Estimates, from a fitted model

# ML-estimated highest phonon frequency [cm-1]; ML-estimated Debye θ [K]
RbAuSe3 (C2/c) is 250, 134
Mn3ZrSrO9 is 740, 481
Fe0.1Mg0.9MnIrO4 (Pnma) is 700, 408
PCCl is 1600, 158
Nd3Ge2S8Br (C2/c) is 420, 263
RhCs2C2 (P-3m1) is 1900, 168
MgCeAsO is 450, 340
Re3Sb4 is 230, 236